Estimated by a model fitted to DFT

[surrogate r2SCAN+rVV10] cubic Pd3Sn(110)/orthorhombic RbO(011) interface (remark: this method failed a lab check: work of separation): W_sep = 0.57 J m⁻²
[surrogate r2SCAN+rVV10] cubic RuAl(111)/trigonal Sb2Te(0001) interface: W_sep = 3.47 J m⁻²
[surrogate r2SCAN+rVV10] cubic Ge(110)/rhombohedral LaCuO2(01-12) interface: W_sep = 0.9 J m⁻²
[surrogate r2SCAN+rVV10] orthorhombic YSi(111)/tetragonal MgSiAs2(110) interface (remark: this method failed a lab check: work of separation): W_sep = 1.49 J m⁻²
[surrogate r2SCAN+rVV10] monoclinic Pd7Se2(001)/mullite-type Bi2Al4O9(010) interface (remark: this method failed a lab check: work of separation): W_sep = 0.62 J m⁻²
[surrogate r2SCAN+rVV10] NaCl-type InTe(110)/tetragonal CdSnP2(101) interface (remark: this method failed a lab check: work of separation): W_sep = 0.75 J m⁻²
[surrogate r2SCAN+rVV10] Fm-3m TaN(100) on Pm-3m Rb3AuO(110) (remark: this method failed a lab check: work of separation): W_sep = 0.36 J m⁻²
[surrogate r2SCAN+rVV10] hexagonal NbB2(0001)/trigonal BaMg2As2(0001) interface (remark: this method failed a lab check: work of separation): W_sep = 2.13 J m⁻²
[surrogate r2SCAN+rVV10] tetragonal NbPd3(001)/cubic InSb(110) interface (remark: this method failed a lab check: work of separation): W_sep = 2.25 J m⁻²
[surrogate r2SCAN+rVV10] P-Ti3AlC(111)/cubic LiZn(100) interface: W_sep = 2.46 J m⁻²
[surrogate r2SCAN+rVV10] hexagonal BaAg5(0001)/413 MAX phase AlTi4N3(0001) interface: W_sep = 3.12 J m⁻²
[surrogate r2SCAN+rVV10] cubic ZnSe(110)/orthorhombic MoO3(100) interface: W_sep = 0.28 J m⁻²
[surrogate r2SCAN+rVV10] Cu(111) on top of MoC(10−11) (tungsten carbide structure) (remark: this method has passed no lab check, and failed one on pairs that react): W_sep = 3.14 J m⁻²
[surrogate r2SCAN+rVV10] orthorhombic LaInO3(001)/cubic ZnTe(110) interface: W_sep = 1.12 J m⁻²
[surrogate r2SCAN+rVV10] Fm-3m Pt(100) on Fm-3m Rb2TeCl6(100) (remark: this method failed a lab check: work of separation): W_sep = 0.49 J m⁻²
[surrogate r2SCAN+rVV10] Cr(110) on top of MoSi2(001) (molybdenum disilicide structure) (remark: this method has passed no lab check, and failed one on pairs that react): W_sep = 4.03 J m⁻²
[surrogate r2SCAN+rVV10] cubic ScS(100)/orthorhombic LaAsTe(001) interface (remark: this method failed a lab check: work of separation): W_sep = 0.83 J m⁻²
[surrogate r2SCAN+rVV10] cubic ScPd3(111)/hexagonal TaS2(0001) interface: W_sep = 2.08 J m⁻²
[surrogate r2SCAN+rVV10] α-Ge3N4(10-10)/cubic Ag2O(110) interface: W_sep = 1.95 J m⁻²
[surrogate r2SCAN+rVV10] hexagonal Zr5Al3C(0001)/CrSi2-type TaGe2(0001) interface: W_sep = 3.49 J m⁻²
[surrogate r2SCAN+rVV10] B32 LiGa(100)/tetragonal BaO2(001) interface (remark: this method failed a lab check: work of separation): W_sep = 1.49 J m⁻²
[surrogate r2SCAN+rVV10] cubic ZrIr3(111)/monoclinic Nb2O5(100) interface (remark: this method failed a lab check: work of separation): W_sep = 1.99 J m⁻²
[surrogate r2SCAN+rVV10] Ti(0001) on top of Bi2O3(010) (bismite structure) (remark: this method failed a lab check: a work of adhesion's change between two substrates): W_sep = 3.57 J m⁻²
[surrogate r2SCAN+rVV10] trigonal TiS2(0001)/cubic Rb2S(111) interface: W_sep = 0.35 J m⁻²
[surrogate r2SCAN+rVV10] Ag(111) on top of Pd2Si(0001) (Fe2P structure) (remark: this method has passed no lab check, and failed one on pairs that react): W_sep = 2.29 J m⁻²
[surrogate r2SCAN+rVV10] P42/mnm TiO2(101) on P42/mnm GeO2(101): W_sep = 3.41 J m⁻²
[surrogate r2SCAN+rVV10] Ni(001) on top of Mo2C(111) (ζ-Fe2N structure) (remark: this method has passed no lab check, and failed one on pairs that react): W_sep = 3.91 J m⁻²
[surrogate r2SCAN+rVV10] body-centered cubic Mo(111)/trigonal Er2O2Se(0001) interface (remark: this method failed a lab check: work of separation): W_sep = 1.94 J m⁻²
[surrogate r2SCAN+rVV10] Ni(001) on top of LaB6(111) (calcium hexaboride structure) (remark: this method has passed no lab check, and failed one on pairs that react): W_sep = 3.12 J m⁻²
[surrogate r2SCAN+rVV10] cubic ZnS(110)/cubic BaZrO3(110) interface: W_sep = 1.08 J m⁻²
[surrogate r2SCAN+rVV10] Pd(111) on top of Ti-terminated Ti2GaC(0001) (211 MAX structure) (remark: this method has passed no lab check, and failed one on pairs that react): W_sep = 5.54 J m⁻²
[surrogate r2SCAN+rVV10] Pnnm PtGe2(010) on I41/a BaMoO4(001) (remark: this method failed a lab check: work of separation): W_sep = 0.47 J m⁻²